Estimates only: a machine-learned model predicted what each named method would give, and no value below is a calculation or measurement. Some random noise has been added.

Property: film-substrate work of separation (including relaxation, with the impurity remaining on the surface where it is more stable); system: the W(110)/V2C(111) (ζ-Fe2N structure) junction incorporating 9.0 atoms/nm² of B (remark: this method has passed no lab check, and failed one on pairs that react); ML-estimated r2SCAN+rVV10 value: about 5.4 J/m².
For the Ir(111)/Ti-ended Mn5Si3-type Ti5Si3(10-11) interface with P impurities at 9.0e14 cm⁻² (remark: this method has passed no lab check, and failed one on pairs that react), the relaxed interfacial work of separation at the ML-estimated r2SCAN+rVV10 level of theory is 3.24 J/m2.
In this work, the work of adhesion (energy per area to part the interface into relaxed surfaces, leaving the impurity where the energy is lower) for Ti(0001) bonded to Al-ended 211 MAX-type Ti2AlC(0001) with 0.86 ML of N in between (remark: this method has passed no lab check, and failed one on pairs that react) at the ML-estimated r2SCAN+rVV10 level is 1.8 J/m².
The predicted work of separation for an interface holding 10.8 atoms/nm² of B between Sn(100) and ε-TaN-type TaN(10-11) (remark: this method has passed no lab check, and failed one on pairs that react), using ML-estimated r2SCAN+rVV10, is about 1.5 J/m².
For the relaxed work of separation for anti-CdI2-type Ta2C(01-12) covered first with 5.3 atoms of F per square nanometre and then with TiAl(101) (remark: not checked against measurements), the ML-estimated r2SCAN value is about 1.2 J/m².
The short answer is that the ML-estimated r2SCAN+rVV10 relaxed work of separation (cost per unit area of detaching the film, with the impurity on the more favourable face) for Al(001) bonded to LiF(001) (rock salt structure) with a sheet density of 9.9e14 F atoms per cm² in between (remark: this method failed a lab check: a work of adhesion's change between two substrates) is about 0.4 J/m2.
We consider the Ag(001)/anti-anatase-type Mo2N(001) boundary decorated with 9.7 atoms/nm² of Si (remark: this method has passed no lab check, and failed one on pairs that react), for which the ML-estimated r2SCAN+rVV10 work of adhesion (energy per area to part the interface into relaxed surfaces, leaving the impurity where the energy is lower) is 1.8 J/m2.
With the ML-estimated r2SCAN+rVV10 functional, the relaxed work of separation (impurity left on the energetically preferred surface) for the Ir(001)/IrO2(101) (rutile structure) boundary decorated with an amount of S equivalent to 0.95 ML (remark: this method has passed no lab check, and failed one on pairs that react) works out to about 0.9 J/m².
What does ML-estimated r2SCAN give for the film-substrate work of separation (including relaxation, with the impurity remaining on the surface where it is more stable) of a layer of V(110) on a substrate of bixbyite-type Y2O3(110) with 8.8 atoms of N per square nanometre sandwiched between them (remark: not checked against measurements)? 1.3 J/m².
As for Pb(111) in contact with berlinite-type AlPO4(10-12) across an interface containing 5.2 atoms/nm² of Cl (remark: this method failed a lab check: a work of adhesion's change between two substrates), the relaxed film-substrate work of separation with ML-estimated r2SCAN+rVV10 comes out at 0.51 J/m2.
System: Ru(0001) in contact with C-ended tungsten carbide-type WC(0001) across an interface containing 6.2e14 atoms/cm² of H (remark: not checked against measurements); functional: ML-estimated r2SCAN; relaxed work of adhesion: 3.3 J/m².
This section concerns an interface holding H at 1.57 monolayer coverage between Bi(0001) and Sc-ended ScB2(0001) (aluminium diboride structure) (remark: this method has passed no lab check, and failed one on pairs that react), whose interfacial work of separation in ML-estimated r2SCAN+rVV10 is 0.8 J/m2.
The ML-estimated r2SCAN+rVV10 number for the film-substrate work of separation (including relaxation, with the impurity remaining on the surface where it is more stable) of a film of Ni(001) on Y2SiO5(001) (X2 oxyorthosilicate structure) with 10.4 F atoms per square nanometre at the interface (remark: this method failed a lab check: a work of adhesion's change between two substrates) is 1.11 J/m².
The ML-estimated r2SCAN+rVV10 number for the relaxed work of separation (cost per unit area of detaching the film, with the impurity on the more favourable face) of an interface holding 0.17 ML of S between W(110) and IrO2(100) (rutile structure) (remark: this method has passed no lab check, and failed one on pairs that react) is 3.5 J/m².
Applied to pseudobrookite-type Ta3N5(110) coated with TiN(001), with C at 2.7 atoms per nm² at the boundary (remark: not checked against measurements), ML-estimated r2SCAN gives the relaxed work of separation as 0.8 J/m².
The table lists the ML-estimated r2SCAN interfacial work of separation (both surfaces relaxed, impurity retained by the one that binds it more strongly) for Cu3Au(111) bonded to Co2Si-type Ni2Si(101) with 13.7 Ti atoms per square nanometre in between (remark: not checked against measurements) as 3.18 J/m².
With exchange and correlation described by ML-estimated r2SCAN, the work of separation after relaxation for the Bi(0001)-on-A-type sesquioxide-type La2O3(0001) interface carrying 5.8 B atoms per square nanometre (remark: not checked against measurements) is about 0.2 J/m².
